A fitted model's guesses for materials that may not exist

## CoTiCu2S6 (P63/mcm)
ML-r2SCAN+rVV10 results
calculated density: 4.19 g cm⁻³